Machine-learning estimates, not calculations

| formula | symmetry | system | theory | result |
|---|---|---|---|---|
| beta-Si3N4 | - | Ta on Si's site next to Zr on Si's site | surrogate HSE06 | binding energy of the -3 complex 0.29 eV |
| zinc-blende ZnS | - | one K atom in an interstitial position and the F_S substitutional defect on neighbouring sites | estimated HSE06 | binding energy when E_F lies at the valence band's top -0.05 eV |
| HfO2 | Pca21 | Cd in place of one Hf atom next to N replacing an O atom | estimated HSE06 | binding energy of the 0 complex 1.5 eV |
| zinc-blende GaAs | F-43m | B replacing a Ga atom next to a Ca atom occupying a Ga site | ML-HSE06 | binding energy (positive if they attract) (Fermi level at mid-gap) 0.22 eV |
| zinc-blende InP | - | As on In's site next to Si on In's site | ML-estimated HSE06 | binding energy (positive if they attract) (As_In(+1) + Si_In(+1) → As_In–Si_In(+2)) -0.18 eV |
| wurtzite AlN | - | nearest-neighbor pair of Se substituting for N and Li replacing an Al atom | surrogate HSE06 | fixed-charge binding energy for Li_Al(+1) + Se_N(+1) → Li_Al–Se_N(+2) 2.94 eV |
| tetragonal SrTiO3 | I4/mcm | substitutional niobium on the titanium sublattice beside iron in place of one strontium atom | surrogate HSE06 | binding energy of the pair in charge state +1 0.01 eV |
| beta-Ga2O3 | - | nearest-neighbor pair of a lithium atom at an interstitial site and substitutional copper on the gallium sublattice | surrogate HSE06 | binding energy (positive if they attract) (Cu_Ga(-2) + Li_i(+1) → Cu_Ga–Li_i(-1)) 1.52 eV |
| SiGe, ordered as zinc blende (the real alloy is random) | - | extra, interstitial carbon atom paired with a copper interstitial | ML-predicted HSE06 | complex binding energy, C_i(0) + Cu_i(+1) → C_i–Cu_i(+1) 0.75 eV |
| diamond cubic Si | - | N at an interstitial site as a nearest neighbour of Mg at a site normally held by Si | ML-estimated HSE06 | binding energy evaluated at the conduction band's bottom 0.95 eV |
| 4H-SiC | - | F on Si's site next to P on C's site | ML-estimated HSE06 | binding energy of the pair in charge state +1 1.87 eV |
| MgO | Fm-3m | Fe on Mg's site next to Ga on Mg's site | ML-predicted HSE06 | binding energy (attraction positive) for Fe_Mg(0) + Ga_Mg(+1) → Fe_Mg–Ga_Mg(+1) 0.09 eV |
| bixbyite Y2O3 | - | nearest-neighbor pair of a Ni atom at an interstitial site and a Mn_i interstitial | ML-HSE06 | pair binding energy (Mn_i(-1) + Ni_i(-1) → Mn_i–Ni_i(-2)) 0.29 eV |
| α-quartz SiO2 | - | one P atom in place of a host Si atom and Be at a site normally held by Si on neighbouring sites | ML-estimated HSE06 | binding energy (positive if they attract) (Be_Si(-1) + P_Si(+1) → Be_Si–P_Si(0)) 1.54 eV |
| wurtzite ZnO | P63mc | Mg_Zn substitution paired with a scandium atom occupying a zinc site | estimated HSE06 | binding energy, neutral complex from neutral partners 0.02 eV |
| 2H-MoS2 | P63/mmc | Mg in place of one Mo atom paired with substitutional Sn on the Mo sublattice | estimated HSE06 | pair binding energy at total charge -2 0.51 eV |